# ML estimates for real and hypothetical materials

According to ML-r2SCAN+rVV10, a-Te0.63Sb0.37 (remark: a learned potential made the glass) has a mass per unit volume of 5.87 g/cc.
According to ML-r2SCAN, monoclinic Ca3Hf3Si4Sn8 (C2/m, #12) has a ΔHf of -0.37 eV per atom.
According to ML-TASK, triclinic HfZn6Si2W2N12 (P-1, #2) has a predicted energy band gap of 3.02 eV.
According to ML-r2SCAN+rVV10 with HSE06 band edges, As2S3 (010) contacted by Zr (10-11) (remark: this method failed a lab check) has an n-type SBH of 1.45 eV.